a-Ge0.51Te0.49 by ML-r2SCAN+rVV10 (remark: a learned potential made the glass) => density 5.50 g/cm³
NbC deposited on c-BN(110) by ML-r2SCAN => interface energy 3.54 J/m²
Ba7MgSc2Ga4O18 [C2/m] by ML-r2SCAN => formation energy -2.79 eV/atom
ScPt deposited on N-terminated diamond(110) by ML-r2SCAN with HSE06 band edges (remark: this method failed a lab check) => electron barrier 2.57 eV
ScNi4Sb2 (scandium nickel antimonide) [P-3m1], (0001) slab by ML-r2SCAN => surface energy 0.58 J/m2
RbCr2PaO8 (rubidium chromium protactinium oxide) [C2/m], (100) slab, from the bulk band edges by ML-r2SCAN => ionization potential 5.35 eV
potassium antimonide [P-6m2], Ge atom occupying a Sb lattice site, in the growth regime where the defect forms most readily by ML-r2SCAN+rVV10 with HSE06 band edges (remark: further charges may be stable) => formation energy with Fermi level in mid gap 0.72 eV
Cd4GeSe6 [Cc] by ML-r2SCAN and r2SCAN+rVV10 => electronic permittivity 6.84
In0.875Ga0.125As/In0.1875Al0.8125As interface, coherently strained to (001)-oriented In0.81Al0.19As by ML-HSE06+SOC (remark: this method failed a lab check) => hole barrier from the first layer into the second 0.24 eV
CoSn2 deposited on Si(111), with segregated Sb by ML-r2SCAN => interface energy 0.53 J/m²
Ti5VSe10 (titanium vanadium selenide) [P-1] by ML-PBEsol => resistivity at 300 K 135 μΩ cm
MgS0.1875Se0.8125/InP on ZnTe(001) by ML-HSE06+SOC (remark: this method failed a lab check) => hole barrier from the first layer into the second -1.39 eV
Ni2FeS2(BS3) [Pbam] by ML-r2SCAN+U and HSE06 => static dielectric constant 13.8
NdGa2AlO6 (neodymium gallium aluminum oxide) [P-1] by ML-HSE06 (remark: 4f levels left out) => predicted band gap 5.18 eV
SrHf0.5Ti0.5O3/La0.5Y0.5Al0.75Lu0.25O3 interface, coherently strained to (001)-oriented BiScO3 by an ML model of a dielectric-dependent hybrid+SOC (remark: this method failed a lab check) => electron barrier from the first layer into the second 2.23 eV
MnCo5Al6 [Cmmm] by ML-PBEsol => resistivity at 300 K 10.4 μΩ cm